Please note that all values here are machine-learned estimates of the indicated method's results, not actual calculations or measurements. Some random noise has been added.

Note that the estimated r2SCAN+rVV10 work of separation after relaxation for Co(0001) bonded to β-gallia-type Ga2O3(100) with Cl at a coverage of 0.40 ML in between (remark: this method failed a lab check: a work of adhesion's change between two substrates) is 0.4 J/m2.
The estimated HSE06 data give the pair binding strength (energy by which the neutral pair lies below its separate neutral constituents) for zircon, ZrSiO4 in which the V_O defect has captured one Al atom in an interstitial position as 1.91 eV.
At the estimated HSE06 level, the defect-defect binding energy for a defect pair in polar orthorhombic HfO2 with the P-on-O substitution next to a single Co atom replacing Hf (remark: all defects neutral) is 3.7 eV.
The estimated r2SCAN prediction for the relaxed work of adhesion of the Co(0001)/N-ended MoN(11-20) (δ-MoN structure) interface after the addition of 13.4 atoms/nm² of Cl (remark: not checked against measurements) is 1.6 J/m².
Question: For a pair of adjacent defects in CdTe (F-43m) comprising In on the Cd sublattice and a single Mo atom replacing Cd (remark: all defects neutral), what is the defect-pair binding energy in estimated HSE06? Answer: 0.8 eV.
Note that the estimated r2SCAN solute segregation energy (energy with the dopant at its preferred interface site less that with it in the semiconductor) for substitutional In on the Ge site at the interface of Ge(111) with an overlayer of Al (remark: an idealized interface) is about -0.5 eV.
This section concerns Au(111) in contact with corundum-type Ga2O3(11-20) across an interface containing 3.9e14 N atoms per square centimetre (remark: this method failed a lab check: a work of adhesion's change between two substrates), whose impurity-modified work of separation in estimated r2SCAN+rVV10 is 0.7 J/m².
The estimated HSE06 value of the capture energy (drop in energy on adding one neutral interstitial to the neutral cluster) for an extra Zn atom between lattice sites held at a vacancy with two In on neighbouring lattice sites in germanium is 3.2 eV.
The predicted best-site segregation energy for amorphous Lu0.8Ti0.2O1.6 on Si(001) with Te on a host lattice site at the interface (remark: an idealized interface; a learned potential made the glass), using estimated r2SCAN, is -0.9 eV.
With the estimated r2SCAN functional, the bulk-to-interface segregation energy for an interface between PtGa2 and Si(111) containing an extra N atom between lattice sites (remark: an idealized interface) works out to -1.28 eV.
Q: What is the estimated r2SCAN+rVV10 work of separation (relaxed, with the impurity staying on whichever surface gives the lower energy) for the TiAl(101)/Hf-ended orthorhombic perovskite-type SrHfO3(101) interface with 0.45 ML of Zr (remark: this method failed a lab check: a work of adhesion's change between two substrates)? A: 2.2 J/m².
We report the estimated HSE06 association energy (energy released on pairing, with all species neutral) for the nearest-neighbour configuration of the F_O substitutional defect and substitutional C on the O site in GeO2 (P3121) as 3.1 eV.
Estimated HSE06 predicts the neutral-pair binding energy (positive when the pair is more stable than its separate neutral parts) for the first-neighbour pair formed by substitutional P on the Ge site and a single vanadium interstitial in SiGe (F-43m) to be about 0.39 eV.
This section concerns the NiAl(110)/HfO2(111) (baddeleyite structure) boundary decorated with N at an areal density of 8.9 nm^-2 (remark: this method failed a lab check: a work of adhesion's change between two substrates), whose relaxed work of adhesion in estimated r2SCAN+rVV10 is 2.14 J/m2.
Estimated relaxed adhesion energy (work per area to split the interface, minimized over which surface keeps the impurity) for the Pd(111)-on-ZrO2(210) (polar orthorhombic hafnia structure) interface carrying 6.0 atoms of Cl per square nanometre (remark: not checked against measurements) (estimated r2SCAN): 0.5 J/m².
Estimated r2SCAN puts the segregation energy (final minus initial energy as the dopant leaves the semiconductor interior for the best interface site) for one Mg atom in place of a host Si atom at the interface of SiGe(001) with an overlayer of Yb (fcc) (remark: an idealized interface) at -2.86 eV.
